Machine-learning estimates, not calculations

With ML-DFT-HSE06, we obtain for Br hopping between interstitial positions in polar orthorhombic hafnium dioxide (q = +3) a migration barrier of 1.75 eV.